Surrogate-model predictions

R-3m NaHF2(01-12) on Fm-3m SrSe(100)
functional: ML-predicted r2SCAN+rVV10
interface separation energy: 0.43 J m-2

orthorhombic GeAsSe(001)/cubic BaS(100)
functional: ML-predicted r2SCAN+rVV10
interface separation energy: 0.37 J m-2

cubic Co2FeAl(111)/orthorhombic BaZnOS(011)
functional: ML-predicted r2SCAN+rVV10
remark: this method failed a lab check: work of separation
interface separation energy: 1.55 J m-2

rhombohedral MnTiO3(01-12)/tetragonal WO3(001)
functional: ML-predicted r2SCAN+rVV10
interface separation energy: 0.88 J m-2

hexagonal NdGa2(0001)/orthorhombic KAuO2(001)
functional: ML-predicted r2SCAN+rVV10
remark: this method failed a lab check: work of separation
interface separation energy: 0.5 J m-2

Fm-3m Na2S(111) on P42/mnm SnO2(110)
functional: ML-predicted r2SCAN+rVV10
interface separation energy: 0.64 J m-2

cubic TiRe(100)/hexagonal Mo2GaC(0001)
functional: ML-predicted r2SCAN+rVV10
interface separation energy: 5.93 J m-2

tetragonal CoPt(001)/cubic SiC2N4(100)
functional: ML-predicted r2SCAN+rVV10
remark: this method failed a lab check: work of separation
interface separation energy: 1.05 J m-2

tetragonal In(110)/rhombohedral CuCrO2(01-12)
functional: ML-predicted r2SCAN+rVV10
remark: this method failed a lab check: work of separation
interface separation energy: 0.77 J m-2

cubic YPt3(100)/hexagonal YCo5(0001)
functional: ML-predicted r2SCAN+rVV10
interface separation energy: 4.13 J m-2

Pm-3m HfRu(110) on I-42d ZnGeP2(110)
functional: ML-predicted r2SCAN+rVV10
remark: this method failed a lab check: work of separation
interface separation energy: 2.9 J m-2

cubic Co2MnSi(111)/rhombohedral Ni3C(01-12)
functional: ML-predicted r2SCAN+rVV10
interface separation energy: 4.35 J m-2